Mo2Ca3O7 (Fmmm, No. 69) | ML-r2SCAN+U shifted to the HSE06 gap | onset of direct absorption at 1 per μm 1.86 eV
Pu7Pa3Mo3O24 (P-31c) | ML-r2SCAN+U+rVV10 shifted to the HSE06 gap | onset of direct absorption at 1 per μm 1.47 eV
CrTh6Si2Se14 (P1, No. 1) | ML-r2SCAN shifted to the HSE06 gap | onset of direct absorption at 1 per μm 1.72 eV
Li4Sc3Zn6W7O32 (P21/c) | ML-r2SCAN+U shifted to the HSE06 gap | onset of direct absorption at 1 per μm 1.45 eV
PaCoRuO5 (C2/c, No. 15) | ML-r2SCAN+U shifted to the HSE06 gap | onset of direct absorption at 1 per μm 1.86 eV
BaMnP2O8 (P-3, No. 147) | ML-r2SCAN+U shifted to the HSE06 gap | onset of direct absorption at 1 per μm 3.60 eV
SrMnP2O8 (P-3, No. 147) | ML-r2SCAN+U shifted to the HSE06 gap | onset of direct absorption at 1 per μm 3.55 eV
Cu2GdBaAtCl8 (P-1, No. 2) | ML-r2SCAN+rVV10 shifted to the HSE06 gap | onset of direct absorption at 1 per μm 1.98 eV
NpBiLi2O6 (R-3, No. 148) | ML-r2SCAN shifted to the HSE06 gap + spin-orbit coupling | onset of direct absorption at 1 per μm 1.95 eV
AuRb2F4 (P3112, No. 151) | ML-r2SCAN shifted to the HSE06 gap | onset of direct absorption at 1 per μm 3.03 eV
Sc12H31Pt4C20Se8N (P21/c, No. 14) | ML-r2SCAN+rVV10 shifted to the HSE06 gap | onset of direct absorption at 1 per μm 2.02 eV
AuCaF5 (P-1, No. 2) | ML-r2SCAN shifted to the HSE06 gap | onset of direct absorption at 1 per μm 4.95 eV